Properties predicted by machine learning for materials that may not exist

Compound & Theory & Remark & Estimated E$_g$ (without band tails) [eV] \\
\hline
amorphous AsS (atomic ratio As:S = 51:49) & ML-HSE06 hybrid DFT & a learned potential made the glass & 2.4 \\